A fitted model's guesses for known or invented materials (not calculations):

| crystal | symmetry | system | theory | remark | result |
|---|---|---|---|---|---|
| Mo3SeF24 | Fm-3m | - | ML-r2SCAN | - | electron effective mass m* 19.4 m_0 |
| monoclinic Ga2O3(100)/TiAl(110) | - | - | ML-r2SCAN+rVV10 | this method failed a lab check | work of separation 1.90 J m-2 |
| orthorhombic Na2KAlSb2 | Ibam, no. 72 | - | ML-r2SCAN+rVV10 | - | electron effective mass m* 0.66 m_0 |
| Fe(110)/matlockite-structured LaOCl(001) interface | - | - | ML-r2SCAN+rVV10 | this method failed a lab check | work of separation 0.65 J m-2 |
| interface of CdSe with AlAs0.1875P0.0625Sb0.75 (substrate: In0.54Al0.46As(001)) | - | - | ML-HSE06+SOC | this method failed a lab check | valence band offset E_v(CdSe) − E_v(AlAs0.1875P0.0625Sb0.75) -1.08 eV |
| BAsO4 | P-421m | - | ML-r2SCAN | - | ε_elec from r2SCAN 3.56 |
| tetragonal CeNd3Co2Sb8 | P-42m, no. 111 | - | ML-r2SCAN+rVV10 | - | elastic shear modulus 39.7 GPa |
| tetragonal ZrVSb | P4/nmm, no. 129 | - | ML-PBEsol | - | room-temperature resistivity 38.7 uOhm cm |
| triclinic C16H9CrMnO7 | P-1, no. 2 | - | ML-r2SCAN+rVV10 | - | hole effective mass 39 m_0 |
| non-crystalline 77.3SiO2–13.5Y2O3–9.2Ta2O5 (mol%) | - | - | an ML model of a learned potential | - | dens. 3.66 g/cc |
| trigonal Sr5Li2Sb2P3HO11 | P3, no. 143 | (2-1-11) face, from the bulk band edges | ML-HSE06 | - | VBM depth below vacuum 4.23 eV |
| orthorhombic Rb2SnTe4 | Pnma, no. 62 | - | ML-r2SCAN | - | electron effective mass m* 0.43 m_0 |